Properties predicted by machine learning for real and hypothetical materials (not first-principles results).

We ran ML-r²SCAN+rVV10 on Ba4Br15Cd2CsPb [P2_1/c] and found that its static εr is 10.8.
When Rb2ZnI4 (rubidium tetraiodozincate) [Pnma] is calculated with ML-r²SCAN and r²SCAN+rVV10, the static εr is 6.6.